Crystal; Symmetry; System; Functional; Remark; (0/−) acceptor level above the valence band [eV]
Rb₃TlNp₂S₆; C2/m; V_S; ML-r2SCAN+rVV10 with HSE06 band edges; further charges may be stable; 1.44
Cu2Al2TeS3; C2; interstitial H; ML-r2SCAN with HSE06 band edges; further charges may be stable; 1.15
ScInO₃; R-3; Mn_In; ML-HSE; further charges may be stable; 3.11
Nb₂TlGaSiO₉; P2; V_Si; ML-HSE; further charges may be stable; 1.40
Sr₂Al₂O₅; Ima2; N_O; ML-HSE; further charges may be stable; 1.86
Mg₃ZnSe₄; P-43m; V_Se; ML-HSE; further charges may be stable; 3.35
CaZnSi₂O₆; C2/c; Li_Zn; ML-r2SCAN with HSE06 band edges; further charges may be stable; 1.40
LiMn₃Ga₇Se₁₄; P-1; V_Li; ML-HSE; further charges may be stable; 0.28
NaTl3F6; Fm-3m; Na on Tl's site; ML-r2SCAN with HSE06 band edges; further charges may be stable; 2.59
KIrO₂; R-3m; Cuᵢ; ML-HSE; further charges may be stable; 2.52
Na₂In₃GaP₂O₈F₆; C2/c; In_O; ML-r2SCAN with HSE06 band edges; further charges may be stable; 2.61
In₂WO₄(TeO₃)₂; P2₁/c; W_Te; ML-HSE; further charges may be stable; 3.48
Bi₂Ge₃O₉; P6₃/m; Pb_Bi; ML-HSE; further charges may be stable; 1.00
magnesium thioaluminate; R-3m; Li_Mg; ML-DD-RSH-CAM; further charges may be stable; 0.90
AgGa₃As₂Se₂; P-4m2; Sn_Ga; ML-HSE; further charges may be stable; 1.16
CaGa₄O₇; C2/c; Oᵢ; ML-DD-RSH-CAM; further charges may be stable; 4.30